Estimates only: a machine-learned model predicted what each named method would give, and no value below is a calculation or measurement. Some random noise has been added.

For SrTiO3 with Sb substituting for O sitting right next to the Hf-on-Ti substitution, estimated HSE06 gives the pair stabilization energy (energy saved by combining two neutral defects into a neutral complex) as -0.6 eV.
Result for a single Be atom replacing Si at an interface site in the CaSi/Si(110) stack (remark: an idealized interface), estimated r2SCAN level, bulk-to-interface segregation energy: about -1.4 eV.
The estimated r2SCAN+rVV10 result for the relaxed work of separation (impurity left on the energetically preferred surface) of Sn(100) in contact with Ti-ended Mn5Si3-type Ti5Si3(0001) across an interface containing an amount of Ti equivalent to 1.25 ML (remark: this method has passed no lab check, and failed one on pairs that react) is about 2.80 J/m2.
Here the binding energy (cost of moving the two defects far apart, all species neutral) for a defect pair in monolayer WSe2 with an added B atom on top of the layer next to an extra Zr atom on the monolayer is given by estimated HSE06 as 2.9 eV.
The entry for an extra Pd atom between lattice sites next to the Zn-on-Sc substitution in Sc2O3 records the estimated HSE06 neutral-state binding energy as about 5.01 eV.
Within the estimated HSE06 approximation, the neutral-pair binding energy (positive when the pair is more stable than its separate neutral parts) for a defect pair in HfO2 (P21/c) with an interstitial S atom next to Te substituting for O takes the value 2.2 eV.
Estimated HSE06 | Ni occupying one W site in the first coordination shell of Se at a site normally held by S in WS2 (P63/mmc) | binding energy (drop in energy from two distant neutral defects to one neutral pair) | 0.45 eV
In the estimated r2SCAN description of substitutional Sn at the interface of Ge(110) with an overlayer of GdSi (FeB type) (remark: an idealized interface), the minimum segregation energy (interface minus semiconductor interior, at the most favourable site) is -0.52 eV.
Based on estimated HSE06, the neutral-pair binding energy (positive when the pair is more stable than its separate neutral parts) for the first-neighbour pair formed by a single Hf interstitial and one Na atom in an interstitial position in CdTe is estimated at 0.87 eV.
Based on estimated r2SCAN, the segregation energy (energy change on moving the dopant from inside the semiconductor to its most stable interface site) for a single Co interstitial at the interface of Si(110) with an overlayer of Mg (remark: an idealized interface) is estimated at -1.31 eV.
System: an extra Pt atom between lattice sites at the NbIr3 (relaxed from COD 1538111)/Ge(001) interface (remark: an idealized interface); functional: estimated r2SCAN; segregation energy: -1.1 eV.
With the estimated HSE06 functional, the pair binding energy for the Ta interstitial with the Ti_Zr substitutional defect as its nearest neighbour in HfZrO4 (Pc) (remark: all defects neutral) works out to 2.2 eV.
The estimated HSE06 value of the pair binding strength (energy by which the neutral pair lies below its separate neutral constituents) for a single Li interstitial paired with Te at a site normally held by Ge at nearest-neighbour distance in Ge (Fd-3m) is 0.5 eV.
Density functional theory with estimated HSE06 puts the binding energy (energy released when two neutral defects form a neutral pair) for the nearest-neighbour pair of Li on the Si sublattice and one Mn atom in an interstitial position in SiC (F-43m) at 4.27 eV.
The bulk-to-interface transfer energy (dopant energy at the best interface site minus that in the semiconductor) obtained with estimated r2SCAN for the amorphous ZrO1.71N0.19/SiGe3(001) heterointerface hosting the Ta_i defect (remark: an idealized interface; a learned potential made the glass) is -3.2 eV.
For interstitial Li and the Ag_i defect side by side in α-quartz SiO2, the association energy (energy released on pairing, with all species neutral) expected from estimated HSE06 is 0.9 eV.
If estimated r2SCAN is used for C on a host lattice site at an interface site in the amorphous Ho0.7Si0.3O1.41N0.16/Ge(001) stack (remark: an idealized interface; a learned potential made the glass), the resulting segregation energy (dopant energy at the best interface site minus that inside the semiconductor) is about -1.28 eV.
